La2O3-ZrO2-Al2O3 glass (38.7 mol% ZrO2 and 12.1 mol% Al2O3, balance La2O3) | ML-r²SCAN+rVV10 (remark: a learned potential made the glass) | Young's modulus 94 GPa
Ag2BeSiTe4 (space group I-42m) | ML-HSEsol (remark: without LO-TO splitting) | top optical phonon 474 cm-1
Pt6HoGe4 (30-31) surface (space group P-6m2, No. 187) | ML-r²SCAN | surface energy 1.12 J/m2
C12H8Cr2O4Te (space group C2/c, No. 15) | ML-r²SCAN+rVV10 | mean electron mass 8.9 m_e
Au3Mo on an a-Al2O3 substrate, with 2 interfacial O atoms per nm² | ML-r²SCAN (remark: a learned potential made the glass; this method failed a lab check) | effective work function 5.31 eV
Na2CdN12 (space group C2/m, No. 12) | ML-HSE | electronic permittivity 2.75
Mn3Al2B4 (space group Immm), (011) surface | ML-r²SCAN | work function 4.51 eV
Pt2Au2O7 (space group Fd-3m, No. 227) | ML-r²SCAN | energy of formation -0.38 eV/atom
C12H16OSi (space group P21, No. 4) | ML-r²SCAN | shear modulus 4.35 GPa
HfO2-Sc2O3-ZrO2-SiO2 glass (13 mol% Sc2O3, 10.2 mol% ZrO2 and 9 mol% SiO2, balance HfO2) | ML-r²SCAN (remark: a learned potential made the glass) | static dielectric constant 18.4
NdGa3(BO3)4 (space group R3) | ML-r²SCAN+rVV10 | mean electron mass 0.61 m_e
YAgZnP2 (space group P3m1), (10-11) surface | ML-r²SCAN | surface energy 0.63 J/m2
In0.5Al0.1875Ga0.3125As/Al0.5Ga0.5As on GaAs(001) | ML-HSE06 + SOC (remark: this method failed a lab check) | electron barrier from the first layer into the second 0.59 eV
ullmannite-type IrBiTe | ML-r²SCAN (remark: without LO-TO splitting) | top optical phonon 183 cm-1
InAsSb (Sb content 6.25%)/In0.0625Ga0.9375As0.125Sb0.875 heterostructure on AlSb(001) | ML-HSE06 + SOC (remark: this method failed a lab check) | hole barrier from the first layer into the second -0.47 eV
La3In on Si(111), with segregated Ca | ML-r²SCAN with HSE06 band edges (remark: this method failed a lab check) | electron barrier 0.36 eV
Al3NaGeSb2 (space group Ama2, No. 40) | ML-HSE | estimated band gap 0.57 eV
Al2SeO6 (space group P-31m, No. 162) | ML-r²SCAN+U, with HSE06's ε∞ | static permittivity 11.5
Rh2Ir7Pt (space group P-1) | ML-r²SCAN, quasi-harmonic to first order | mean linear thermal expansion at 300 K by r2SCAN 6.7 10⁻⁶/K
I41/amd In2S3(001) on C2/c Li3TaO4(001) | ML-r²SCAN+rVV10 (remark: this method failed a lab check) | work of separation 0.80 J/m²
Mg3MnO2(YO3)2 (space group C2/m), (11-3) surface, from the bulk band edges | ML-r²SCAN+U | ionization energy 6.29 eV
Ta2O5-CaO-SiO2 glass (28.6 mol% CaO and 28.6 mol% SiO2, balance Ta2O5) | ML-r²SCAN with HSE06's shift (remark: a learned potential made the glass; this method failed a lab check) | estimated Tauc gap 4.90 eV
LiSbSe (space group Pnma, No. 62), neutral Li vacancy, Li-rich | ML-r²SCAN | defect formation energy 2.31 eV
CuCo4Se8 (space group F-43m, No. 216) | ML-r²SCAN | estimated band gap 0.00 eV